Machine-learning estimates, not calculations

monoclinic HfO$_{2}$ (space group #14), La-for-Hf substitution next to a P-for-O substitution by ML-DFT-HSE06 => complex binding energy (neutral pair from neutral constituents, energy released on pairing) 2.69 eV
alpha-Al2O3 (space group R-3c), Ca on Al's site next to O on Al's site by ML-DFT-HSE06 => complex binding energy ($\mathrm{Ca_{Al}}^{1-}$ + $\mathrm{O_{Al}}^{2-}$ → ($\mathrm{Ca_{Al}}$-$\mathrm{O_{Al}}$)$^{3-}$, energy released on pairing) 0.4 eV
2H-MoS2 (space group P63/mmc), F on S's site next to Re on Mo's site by ML-estimated DFT-HSE06 => complex binding energy (Fermi level at the conduction band minimum, energy released on pairing) 0.37 eV
hexagonal La2O3 (space group P-3m1), As on O's site next to interstitial Cu by ML-DFT-HSE06 => complex binding energy ($\mathrm{As_{O}}^{1-}$ + $\mathrm{Cu_{i}}^{1+}$ → ($\mathrm{As_{O}}$-$\mathrm{Cu_{i}}$)$^{0}$, energy released on pairing) 0.83 eV
zinc selenide ZnSe, F-for-Se substitution next to a missing Se atom by surrogate DFT-HSE06 => complex binding energy (Fermi level at the valence band maximum, energy released on pairing) -0.29 eV
β-Ga$_{2}$O$_{3}$, missing O atom next to Cr at an interstitial site by ML-estimated DFT-HSE06 => complex binding energy ($\mathrm{v_{O}}^{2+}$ + $\mathrm{Cr_{i}}^{2+}$ → ($\mathrm{v_{O}}$-$\mathrm{Cr_{i}}$)$^{4+}$, energy released on pairing) -0.96 eV
2H-S$_{2}$W (space group #194), Cd-for-W substitution next to a La-for-W substitution by ML-predicted DFT-HSE06 => complex binding energy (neutral pair from neutral constituents, energy released on pairing) 1.29 eV
HfSiO4 (space group I41/amd), Ga on Hf's site next to Ta on Hf's site by estimated DFT-HSE06 => complex binding energy ($\mathrm{Ga_{Hf}}^{1-}$ + $\mathrm{Ta_{Hf}}^{2-}$ → ($\mathrm{Ga_{Hf}}$-$\mathrm{Ta_{Hf}}$)$^{3-}$, energy released on pairing) -0.22 eV